Approximate values from a learned model (not first-principles results)

Cd₂SnSe₄ (I4̄), V_Se, in the growth that favours it most
functional: ML-r2SCAN+rVV10 with HSE06 band edges
remark: further charges may be stable
formation energy with Fermi level in mid gap: 1.42 eV

Ga₂SiO₅ (C2/m)
functional: ML-HSE06 hybrid DFT
estimated band gap: 5.22 eV

Hf2SeS3 (C2/m), S vacancy
functional: ML-DD-RSH-CAM
remark: further charges may be stable
transition level above valence band (+1/0): 1.63 eV

barium fluoride (110)/barium stannate (100) junction
functional: ML-r2SCAN+rVV10 with HSE06 band edges
valence offset (film less substrate): -2.65 eV

Mg3ScIn2Ir (P4/mmm)
functional: ML-r2SCAN meta-GGA
estimated band gap: 0.00 eV

barium manganate(V) (Ba₃Mn₂O₈) (R3̄m), (0001) surface, from the bulk band edges
functional: ML-HSE06 hybrid DFT
ionization energy: 4.43 eV

B8H6Br2CdN4 (P-1)
functional: ML-r2SCAN+rVV10
mean electron mass: 2.46 m_e

SrSn (010) deposited on CdZnTe₂ (100) [zincblende (110)]
functional: ML-r2SCAN+rVV10
remark: this method failed a lab check
work of separation: 0.70 J/m²

ruthenium in contact with SiGe (110)
functional: ML-r2SCAN with HSE06 band edges
remark: this method failed a lab check
electron barrier: 0.65 eV

amorphous (SiO₂)₀.₆₅₅(Li₂O)₀.₁₄₉(MgO)₀.₁₉₅
functional: ML-r2SCAN+rVV10
remark: a learned potential made the glass
Young's modulus: 75 GPa

Ac₂SeO₆ (C2/c)
functional: ML-r2SCAN+U
estimated band gap: 3.61 eV

gallium oxide (Ga₂O₃) (C2/m), Mg_Ga
functional: ML-r2SCAN with HSE06 band edges
remark: further charges may be stable
transition level above valence band (0/-1): 1.18 eV